Properties predicted by machine learning for materials that may not exist (not calculations)

We ran ML-r2SCAN+rVV10 on monolayer MoSSe (Se side down) on Ir(110) and found that its ideal work of separation (unrelaxed) is 1.68 J m-2.
We ran ML-DFT-HSE06 on phosphorus at the sulfur position in Al<sub>4</sub>Ba<sub>2</sub>S<sub>13</sub> [P2<sub>1</sub>/c, no. 14] (remark: further charges may be stable) and found that its acceptor level (0/−) above E<sub>v</sub> is 1.20 eV.
When BL Ta<sub>2</sub>S<sub>3</sub>O<sub>10</sub> is calculated with ML-r2SCAN+rVV10 (remark: this method failed a lab check), the work of separation is 0.365 J m-2.
We ran ML-DFT-r2SCAN on SnNb<sub>4</sub>C<sub>2</sub>N [P-6m2, no. 187] and found that its bulk modulus is 221 GPa.
When a dilute Ga solute in Ag [P6<sub>3</sub>/mmc, no. 194] is calculated with ML-DFT-r2SCAN, the ΔH<sub>sol</sub> (elemental solute reference) is -0.06 eV.
When C<sub>16</sub>H<sub>13</sub>F<sub>6</sub>N<sub>5</sub>O [P1, no. 1] is calculated with ML-DD-r2SCANH with spin-orbit coupling, the estimated VBM–CBM gap is 6.60 eV.
When Ba8Pd2Cu [C2/m] is calculated with ML-r2SCAN+rVV10, the modulus of elasticity in shear is 5.6 GPa.
When an YTe/AlN (000-1) Schottky contact is calculated with ML-r2SCAN with HSE06 band edges (remark: this method failed a lab check), the electron Schottky barrier is 2.09 eV.
When germanium at the arsenic position in orthorhombic As<sub>2</sub>O<sub>5</sub> is calculated with ML-r2SCAN with HSE06 band edges (remark: further charges may be stable), the acceptor level (0/−) above E<sub>v</sub> is 1.48 eV.
When RuAg<sub>3</sub>O<sub>4</sub> [P2<sub>1</sub>3, no. 198] is calculated with ML-DFT-r2SCAN (remark: without LO-TO splitting), the highest phonon wavenumber at q = 0 (without LO–TO splitting) is 709 cm-1.
We ran ML-DFT-r2SCAN on the (210) surface of Ga<sub>3</sub>Mo<sub>2</sub>Y<sub>4</sub>C<sub>3</sub> [Pc, no. 7] and found that its work function Φ is 3.45 eV.
We ran ML-RPBE on the (001) surface of MgV2O6 [Pmm2] and found that its RPBE adsorption energy of CO is -0.04 eV.
When PdNiCl<sub>4</sub> [P2/m, no. 10] is calculated with ML-r2SCAN+U+rVV10, the estimated VBM–CBM gap is 1.20 eV.
When I4/mmm KrF2(112) on Amm2 KNbO3(100), fit 2 is calculated with ML-r2SCAN+rVV10 with HSE06 band edges, the valence band lineup (film measured from the substrate) is -1.52 eV.
We ran ML-DFT-r2SCAN on Cu2CdO4 [I41/a] and found that its valence-band hole effective mass is 4.2 mₑ.
We ran ML-DFT-r2SCAN on Co<sub>71</sub>B<sub>20</sub>Ta<sub>9</sub> glass (remark: a learned potential made the glass) and found that its ρ is 9.73 g cm⁻³.
When La and N on each other's sites in MoLa<sub>2</sub>N<sub>4</sub> [P2, no. 3] (charge: 0) is calculated with ML-DFT-r2SCAN, the formation energy of a close antisite pair is 7.36 eV.
We ran ML-r2SCAN+rVV10 on CuLuSbO<sub>3</sub> [Pmn2<sub>1</sub>, no. 31] and found that its bulk modulus is 84 GPa.
When the (010) surface of ZrTi2N [Cmmm] is calculated with ML-RPBE, the oxygen adsorption energy calculated with the RPBE functional is -2.87 eV.
When a neutral Pd vacancy in Nb2Pd9Zn [P4/mmm] (Pd-rich) is calculated with ML-DFT-r2SCAN, the defect formation enthalpy ΔH<sub>f</sub> is 1.68 eV.
We ran ML-r2SCAN+rVV10 with HSE06 band edges on a P6/mmm YSi<sub>2</sub> (10-10) contact to Fm-3m SrCl<sub>2</sub> (111) (remark: this method failed a lab check) and found that its electron Schottky barrier is 2.88 eV.
When P4/mmm FePt(101) on P4/mmm TiAlN2(001) [rock salt (100)] is calculated with ML-r2SCAN+rVV10 (remark: this method failed a lab check), the work of separation is 3.10 J m-2.
We ran ML-r2SCAN+U on TaCdO<sub>5</sub> [Pnma, no. 62] and found that its formation energy per atom is -1.75 eV per atom.
When SiGe<sub>3</sub> covered by a-Al<sub>0.5</sub>Hf<sub>0.5</sub>O<sub>1.5</sub>N<sub>0.17</sub> is calculated with ML-r2SCAN with hybrid band edges (remark: a learned potential made the glass; this method failed a lab check), the conduction band offset (insulator minus the semiconductor) is 2.24 eV.